Predictions of a model fitted to DFT for materials that may not exist.

We ran ML-r2SCAN+rVV10 with HSE06 band edges on iron (100) [Im-3m] on AlInP2 (001) [P-4m2] [zincblende (100)] (remark: this method failed a lab check) and found that its electron barrier is 1.0 eV. When SRO (101) [Pnma] on terbium nitride (100) [Fm-3m] is calculated with ML-r2SCAN+rVV10 with HSE06 band edges (remark: this method failed a lab check; 4f levels left out), the electron barrier is 0.2 eV. We ran ML-r2SCAN+rVV10 with HSE06 band edges on hafnium carbide (100) [Fm-3m] on strontium indate (100) [Pnma] (remark: this method failed a lab check) and found that its electron barrier is 0.4 eV. We ran ML-r2SCAN+rVV10 with HSE06 band edges on I41/amd Sn(101) on R-3m YOF(0001) (remark: this method failed a lab check) and found that its electron barrier is 3.2 eV.